| Crystal | Space group | Functional | Hole mass [m_e] |
|---|---|---|---|
| RbSbOF₄ | P4/m | ML-r²SCAN | 8 |